A fitted model's guesses for materials that may not exist (not first-principles results)

Formula & Space group & Case & Functional & Remark & Result \\
\hline
GeNbO$_4$ & P2$_1$/c & - & ML-r²SCANh & - & optical permittivity ε$_{opt}$ 5.40 \\
amorphous Cu86Ba14 oxide & - & - & ML-r²SCAN+rVV10 & a learned potential made the glass & volumetric mass density 5.54 g cm⁻³ \\
C49 ZrSi$_2$(010) deposited on hexagonal InGaO$_3$(0001) & - & - & ML-r²SCAN+rVV10 & this method failed a lab check & work per unit area to separate the interface into two free surfaces 2.48 J/m2 \\
RuW$_2$S$_4$(0 1 0) slab & P$\bar{1}$ & from the bulk band edges & ML-HSE06 & - & valence band maximum below the vacuum level 5.45 eV \\
RuW$_{18}$S$_{35}$ & P3m1 & - & ML-r2SCAN & - & effective mass of holes 1.27 m_e \\
Sr10As2Se7 & P-1 & - & ML-HSE06 & - & predicted band gap 1.78 eV \\
AuOs/a-ZrO$_2$ interface & - & - & ML-r2SCAN & a learned potential made the glass & W$_{sep}$ (unrelaxed) 0.65 J/m2 \\
stack of two KSi$_2$H$_3$O$_3$ monolayers & - & - & ML-r²SCAN+rVV10 & this method failed a lab check & energy per unit area required to separate the layers 0.194 J/m2 \\
Zn$_2$PtCu$_3$(10$\bar{1}$4) slab & R$\bar{3}$m & - & ML-r2SCAN & - & work function φ 4.52 eV \\
ThScNi & Ima2 & - & ML-r2SCAN & - & elastic shear modulus 24.1 GPa \\
CdSc$_2$GeN$_4$(1 0 2) slab & I$\bar{4}$2m & - & ML-r²SCAN+rVV10 & - & valence band maximum below the vacuum level 4.38 eV \\
a-Nb$_{0.8}$Ge$_{0.2}$O$_{1.38}$N$_{0.35}$–1L-MoS$_2$ interface & - & - & ML-r²SCAN with hybrid band edges & a learned potential made the glass; this method failed a lab check & conduction band offset (insulator relative to the semiconductor) 0.33 eV \\
Mg$_8$CuNi$_7$Pt & Immm & - & ML-r2SCAN & - & bulk modulus B 105 GPa \\
SbSiTe3 & R-3 & N on Te's site, in the growth that favours it most & ML-r²SCAN+rVV10 with HSE06 band edges & further charges may be stable & formation energy with the Fermi level at midgap 2.84 eV \\
Au$_6$Sn$_5$ & C2/c & - & ML-r2SCAN & - & orientation-averaged linear expansion coefficient α(300 K) 17.3 ppm/K \\
tetragonal Mo$_5$Ge$_3$(110) deposited on TiO$_2$(100) [P4$_2$/mnm] & - & - & ML-r²SCAN+rVV10 & this method failed a lab check & work per unit area to separate the interface into two free surfaces 1.48 J/m2 \\
Si/Al0.9375Ga0.0625As on Si(001) & - & - & ML-HSE06 with spin–orbit coupling & this method failed a lab check & valence-band edge of the first layer above that of the second layer 0.01 eV \\
amorphous Si$_{0.62}$Y$_{0.27}$Al$_{0.07}$Mg$_{0.04}$O$_{1.79}$ & - & - & ML-HSE06 & a learned potential made the glass & predicted E$_g$ including tail states 5.79 eV \\
SrCa$_2$La$_3$Pt$_3$N$_9$ & P$\bar{4}$ & - & ML-r2SCAN & - & predicted band gap 0.15 eV \\
1L-InSe/TaN(110) & - & - & ML-r²SCAN+rVV10 with HSE06 band edges & this method failed a lab check & Schottky barrier to the conduction band 0.99 eV \\
MgSnO$_3$ (magnesium metastannate) & R3c & H in an interstitial position & ML-HSE06 & further charges may be stable & (1+/0) charge transition level above the VBM 4.11 eV \\
Cu(001) on Ca-ended CaTiO3(010) (orthorhombic perovskite structure) & - & - & ML-r²SCAN+rVV10 with HSE06 band edges & - & Schottky barrier to the conduction band 0.96 eV \\
amorphous In$_{0.4}$Sn$_{0.38}$Al$_{0.22}$O$_{1.69}$ & - & - & ML-r²SCAN+rVV10 & a learned potential made the glass & Young modulus 124 GPa \\
Zr$_2$B$_2$C(10$\bar{1}$2) slab & P6$_3$/mmc & - & ML-RPBE & - & E$_{ads}$(N) from RPBE -1.87 eV \\